Within ML-r2SCAN, Ba2Pt4InHf [No. 164] is found to have a visible transmittance T_vis at a film thickness of 10 nm of 44.1 %.
Within ML-r²SCAN+rVV10, Y6RhP [C2/m] is found to have a visible transmittance T_vis at a film thickness of 10 nm of 35.2 %.